Approximate values: calculated results with some random noise added.

With approximate r²SCAN, the upper bound to the energy barrier for migration in three dimensions for vacancy-assisted diffusion of substitutional C on O sites in tetragonal SnO2 (P4_2/mnm, rutile, charge state 0, unpaired electrons: 2) (remark: At the lowest form or the saddle a carrier is only weakly bound, and spreads over much of the supercell) is 2.63 eV.
System: interstitial vanadium diffusion in rhombohedral Al2O3 (R-3c, corundum, charge state +2, unpaired electrons: 3); functional: approximate r²SCAN; upper bound to the energy barrier for migration in three dimensions: 3.88 eV.
For Pd migration by the interstitial mechanism in HfZrO4 (Pc, ordered ferroelectric, charge 0), approximate r²SCAN gives the diffusion barrier in the (0 1 0) plane (upper limit) as 1.17 eV.
Property: upper bound to the energy barrier for migration in three dimensions; system: interstitial Ar diffusion in tetragonal SnO (P4/nmm, tetragonal, charge state 0) (remark: The lowest form's or the saddle's largest moves, in the smaller cell and then in HSE06, add up to over 0.8 Å, so HSE06's value is less sure); approximate r²SCAN value: 1.21 eV.
In this work, the diffusion barrier in the (0 0 1) plane (upper limit) for N migration by the vacancy mechanism in Ga2O3 (C2/m, β-phase, on O's site, paired with a vacancy of O, charge -1) at the approximate r²SCAN level is about 4.46 eV.
[approximate r²SCAN] The upper bound to the energy barrier for migration in three dimensions for vacancy-assisted diffusion of substitutional C on O sites in tetragonal SnO2 (P4_2/mnm, rutile, charge state 0, unpaired electrons: 2) (remark: At the lowest form or the saddle a carrier is only weakly bound, and spreads over much of the supercell) is 2.6 eV.
In the approximate r²SCAN description of H migration by the interstitial mechanism in Si2N2O (Cmc21, orthorhombic, charge +1), the diffusion barrier in the (1 0 0) plane (upper limit) is 1.79 eV.
For interstitial Ni diffusion in rhombohedral AlLaO3 (R-3c, rhombohedral, charge state +2) (remark: At the highest saddle the closed shell isn't the lowest electronic state; If the spin changes on the way, to 2 unpaired electrons, the barrier in r2SCAN could be as low as 2.36 eV; If the spin changes on the way, to 2 unpaired electrons, the barrier in HSE06 could be as low as 2.08 eV), the approximate r²SCAN upper bound to the energy barrier for migration in three dimensions is 3.4 eV.
